Surrogate-model predictions for materials that may not exist.

ML-r2SCAN+rVV10 with HSE06 band edges gives Y2Si2O7 (110) (thortveitite type) with an Au (001) overlayer a Schottky barrier to the conduction band of 3.23 eV.
an ML model of a dielectric-dependent hybrid with spin–orbit coupling gives the junction between PbHfO3 and KNbO3, (001) orientation, at the in-plane lattice constant of Sr0.5Pb0.5SnO3 (remark: this method failed a lab check) a valence band offset (first layer relative to the second layer) of 0.59 eV.
ML-r²SCAN predicts that amorphous Ir87Si13 oxide (remark: a learned potential made the glass) has an ε(0) of 12.6.
ML-r²SCAN predicts that TiAl2V6Ge2 [F-43m] has a Drude plasma energy ħΩ_p of 2.11 eV.
ML-r2SCAN with HSE06's shift gives amorphous ZnO0.765N0.157 (remark: a learned potential made the glass; this method failed a lab check) a predicted Tauc gap of 1.96 eV.
ML-HSE06 with spin–orbit coupling predicts that the junction between InP and In0.8125Al0.1875As0.5Sb0.5, (001) orientation, at the in-plane lattice constant of InP (remark: this method failed a lab check) has a conduction band offset (second layer relative to the first layer) of 0.09 eV.
ML-r2SCAN+rVV10 gives Si-terminated V3Si (111) (A15 type) with a Li (110) overlayer (remark: this method failed a lab check) a work of separation W_sep of 2.02 J/m².
ML-r2SCAN with hybrid band edges gives an amorphous MgxBa1−xO (x = 0.8)/GaN stack (remark: a learned potential made the glass; this method failed a lab check) a conduction-band offset ΔEc (insulator relative to the semiconductor) of 1.20 eV.
ML-r2SCAN+U predicts that SrNiSi2O6 [C2/c] has a mh* of 7.1 m₀.
ML-RPBE gives a ZnNi3S4(001) slab [C2] an adsorption energy of atomic oxygen at the GGA-RPBE level of 1.82 eV.
ML-HSE gives Na3Li3Lu4O9 [P21/m] a clamped-ion dielectric permittivity ε(∞) of 3.18.
ML-r2SCAN+rVV10 gives monolayer BiOBr on Ca2N an unrelaxed work of separation W_sep of 1.56 J/m².
ML-r2SCAN+rVV10 gives amorphous Si25As71Te4 (remark: a learned potential made the glass) a ΔE_form of 0.04 eV per atom.
ML-r²SCAN gives Y2MgGeO6 [P21/c] an E_f of -3.16 eV per atom.
ML-r2SCAN+rVV10 predicts that amorphous Si46Al32Zr22 oxynitride with 11% N (remark: a learned potential made the glass) has a mass density of 3.31 g cm⁻³.
ML-r2SCAN+rVV10 with HSE06 band edges gives the ZrS3 monolayer/IrO2 (110) interface (remark: this method failed a lab check) a Schottky barrier to the conduction band of 0.75 eV.
ML-r2SCAN with HSE06 band edges predicts that interstitial H in ZnWO3F2 [Cmcm] (remark: further charges may be stable) has a (+/0) charge transition level above the VBM of 4.10 eV.
ML-HSE predicts that the (001) surface of C12H16O2 [P-1] (from the bulk band edges) has an ionization energy of 5.67 eV.
an ML model of a dielectric-dependent hybrid with spin–orbit coupling predicts that the junction between SrSnO3 and Sr0.5Ca0.5Hf0.75Sn0.25O3, (001) orientation, at the in-plane lattice constant of LaScO3 (remark: this method failed a lab check) has a conduction band offset (second layer relative to the first layer) of 2.45 eV.
ML-r2SCAN+rVV10 predicts that C-terminated Ti3AlC (111) (antiperovskite type) with a Pt (001) overlayer (remark: this method failed a lab check) has a work of separation W_sep of 5.45 J/m².
ML-r2SCAN+rVV10 with HSE06 band edges predicts that a Ni3C (01-12) [R-3c]/ZnS (110) [F-43m] Schottky contact (remark: this method failed a lab check) has a Schottky barrier to the conduction band of 1.47 eV.
ML-r2SCAN+rVV10 with HSE06 band edges predicts that Pmmn Cu3Al(001) on R-3m Ba3V2O8(0001) (remark: this method failed a lab check) has a Schottky barrier to the conduction band of 1.31 eV.
ML-r²SCAN gives a dilute Ru dopant in Mg [Fm-3m] a heat of solution with respect to the pure elemental solute of 0.08 eV.
ML-r²SCAN predicts that KCaBr3 [R3c] has an electronic contribution to the dielectric constant from r2SCAN of 2.75.